# Learned estimates of DFT results for known or invented materials (not first-principles results)

## GaN(000$\bar{1}$)–Au$_{3}$In interface
ML-r2SCAN with HSE06 band edges results
remark: this method failed a lab check
n-type Schottky barrier: 2.0 eV

## Rh2Sn on Si(001), with segregated Te
ML-r2SCAN with HSE06 band edges results
remark: this method failed a lab check
n-type Schottky barrier: 0.5 eV